Q: What does ML-r2SCAN with HSE06 band edges give for As-site Co in magnesium arsenide MgAs2 (space group I4122, no. 98) (in the growth that favours it most) (remark: further charges may be stable)?
A: The defect formation energy at mid-gap is 2.71 eV.

Q: What does ML-r2SCAN+rVV10 with HSE06 band edges give for Sr vacancy in SrAl2S4 (space group I422) (in the growth that favours it most) (remark: further charges may be stable)?
A: The defect formation energy at mid-gap is 0.64 eV.

Q: What does ML-r2SCAN+rVV10 with HSE06 band edges give for Se-site Sb in AsSeF (space group P21/m, no. 11) (in the growth that favours it most) (remark: further charges may be stable)?
A: The defect formation energy at mid-gap is 1.74 eV.

Q: What does ML-r2SCAN+rVV10 with HSE06 band edges give for antisite Sn on the Se sublattice in chromium tin selenide CrSnSe2 (space group P1, no. 1) (in the growth that favours it most) (remark: further charges may be stable)?
A: The defect formation energy at mid-gap is 1.83 eV.

Task: estimate the ML-r2SCAN+rVV10 with HSE06 band edges result for Mg on Ga's site in AlGa3As4 (space group P-43m) (in the growth that favours it most) (remark: further charges may be stable).
Answer: defect formation energy at mid-gap 0.27 eV

Q: What does ML-r2SCAN with HSE06 band edges give for Sn-site Ni in ordered Mg0.25Cd1.75SnSe4 (space group P4122, no. 91) (in the growth that favours it most) (remark: further charges may be stable)?
A: The defect formation energy at mid-gap is 1.14 eV.

Task: estimate the ML-r2SCAN+rVV10 with HSE06 band edges result for Se on Te's site in MgB2Se2Te2 (space group R-3m) (in the growth that favours it most) (remark: further charges may be stable).
Answer: defect formation energy at mid-gap 0.02 eV

Q: What does ML-r2SCAN+rVV10 with HSE06 band edges give for a vacant C site in C16H12BrN (space group C2, no. 5) (in the growth that favours it most) (remark: further charges may be stable)?
A: The defect formation energy at mid-gap is 0.57 eV.

Q: What does ML-r2SCAN with HSE06 band edges give for interstitial Al in Lu7GaTa8O32 (space group C2) (in the growth that favours it most) (remark: further charges may be stable)?
A: The defect formation energy at mid-gap is 0.50 eV.

Q: What does ML-r2SCAN with HSE06 band edges give for a Ge interstitial in Sr4Zr3GeO12 (space group C2/c, no. 15) (in the growth that favours it most) (remark: further charges may be stable)?
A: The defect formation energy at mid-gap is 3.61 eV.

Task: estimate the ML-r2SCAN with HSE06 band edges result for O-site F in M-TbTaO4 (in the growth that favours it most) (remark: further charges may be stable).
Answer: defect formation energy at mid-gap -0.56 eV

Task: estimate the ML-r2SCAN+rVV10 with HSE06 band edges result for antisite Ga on the Al sublattice in ordered Ga0.2Al0.8Sb (space group Imm2, no. 44) (in the growth that favours it most) (remark: further charges may be stable).
Answer: defect formation energy at mid-gap -0.02 eV

Task: estimate the ML-r2SCAN+rVV10 with HSE06 band edges result for O on Se's site in MgSe (space group P63mc) (in the growth that favours it most) (remark: further charges may be stable).
Answer: defect formation energy at mid-gap 1.33 eV

Q: What does ML-r2SCAN+rVV10 with HSE06 band edges give for Se on Hg's site in CdHgSe2 (space group P-4m2) (in the growth that favours it most) (remark: further charges may be stable)?
A: The defect formation energy at mid-gap is 1.28 eV.

Task: estimate the ML-r2SCAN+rVV10 with HSE06 band edges result for a vacant S site in Pr2Er2S3O3 (space group P21/c, no. 14) (in the growth that favours it most) (remark: further charges may be stable).
Answer: defect formation energy at mid-gap 0.00 eV

Q: What does ML-r2SCAN with HSE06 band edges give for antisite Li on the Nb sublattice in lithium niobium selenide LiNbSe3 (space group R3c, no. 161) (in the growth that favours it most) (remark: further charges may be stable)?
A: The defect formation energy at mid-gap is 1.68 eV.

Q: What does an ML model of the study of a defect (r2SCAN, against HSE06's band edges) give for interstitial H in Zr4Mo7O28(SO4) (space group P1) (remark: further charges may be stable)?
A: The defect formation energy at mid-gap under the most favorable growth conditions is -0.27 eV.

Task: estimate the ML-r2SCAN+rVV10 with HSE06 band edges result for Cl on O's site in ZrMo2O8 (space group C2/m) (in the growth that favours it most) (remark: further charges may be stable).
Answer: defect formation energy at mid-gap 0.23 eV

Q: What does ML-r2SCAN+rVV10 with HSE06 band edges give for Pb vacancy in PbO (space group P4/nmm) (in the growth that favours it most) (remark: further charges may be stable)?
A: The defect formation energy at mid-gap is 1.76 eV.

Q: What does ML-r2SCAN with HSE06 band edges give for O-site H in CdC2O4 (space group P21/c, no. 14) (in the growth that favours it most) (remark: further charges may be stable)?
A: The defect formation energy at mid-gap is 1.89 eV.

Task: estimate the ML model of the study of a defect (r2SCAN+rVV10, against HSE06's band edges) result for interstitial H in mercury sulfide HgS (space group P3121, no. 152) (remark: further charges may be stable).
Answer: defect formation energy at mid-gap under the most favorable growth conditions 1.00 eV

Task: estimate the ML-r2SCAN+rVV10 with HSE06 band edges result for As-site C in SrLaAsSe (space group R3m, no. 160) (in the growth that favours it most) (remark: further charges may be stable).
Answer: defect formation energy at mid-gap 1.75 eV

Q: What does an ML model of the study of a defect (r2SCAN, against HSE06's band edges) give for interstitial H in titanium oxide TiO2 (space group Pbcn, no. 60) (remark: further charges may be stable)?
A: The defect formation energy at mid-gap under the most favorable growth conditions is -0.19 eV.

Q: What does ML-r2SCAN+rVV10 with HSE06 band edges give for Al-site Be in magnesium aluminum sulfide MgAl2S4 (space group R-3m, no. 166) (in the growth that favours it most) (remark: further charges may be stable)?
A: The defect formation energy at mid-gap is -0.01 eV.

Q: What does ML-r2SCAN+rVV10 with HSE06 band edges give for As-site N in Ca3AsCl3 (space group Pm-3m, no. 221) (in the growth that favours it most) (remark: further charges may be stable)?
A: The defect formation energy at mid-gap is 1.10 eV.

Task: estimate the ML-r2SCAN with HSE06 band edges result for O-site H in YBS3O12 (space group C2/c, no. 15) (in the growth that favours it most) (remark: further charges may be stable).
Answer: defect formation energy at mid-gap 1.78 eV

Q: What does ML-r2SCAN+rVV10 with HSE06 band edges give for In on Al's site in Sr2InAlSe5 (space group Cmc21) (in the growth that favours it most) (remark: further charges may be stable)?
A: The defect formation energy at mid-gap is 0.05 eV.

Task: estimate the ML-r2SCAN with HSE06 band edges result for Si on Ga's site in Ga3AlP4 (space group P-43m) (in the growth that favours it most) (remark: further charges may be stable).
Answer: defect formation energy at mid-gap 0.15 eV

Q: What does ML-r2SCAN+rVV10 with HSE06 band edges give for antisite Zn on the Hg sublattice in ordered Zn0.75Hg0.25Te (space group P-43m, no. 215) (in the growth that favours it most) (remark: further charges may be stable)?
A: The defect formation energy at mid-gap is -0.04 eV.

Q: What does an ML model of the study of a defect (r2SCAN+rVV10, against HSE06's band edges) give for interstitial H in Ga2BiP (space group I-42d) (remark: further charges may be stable)?
A: The defect formation energy at mid-gap under the most favorable growth conditions is 1.72 eV.

Task: estimate the ML-r2SCAN with HSE06 band edges result for Ag vacancy in Na5AgAs2 (space group P63/mmc) (in the growth that favours it most) (remark: further charges may be stable).
Answer: defect formation energy at mid-gap 0.77 eV

Q: What does ML-r2SCAN+rVV10 with HSE06 band edges give for antisite As on the Se sublattice in FeAs6Se3 (space group C2/m, no. 12) (in the growth that favours it most) (remark: further charges may be stable)?
A: The defect formation energy at mid-gap is 0.36 eV.